| Crystal | Symmetry | Method | Remark | Result |
|---|---|---|---|---|
| Fm-3m Ni(111) on I4/mcm Mo2B(211) | - | ML-r2SCAN+rVV10 | this method failed a lab check | W_sep 5.0 J m-2 |
| rhombohedral La6Ti2Re (01-12) surface | R-3, #148 | ML-r2SCAN | - | WF 2.7 eV |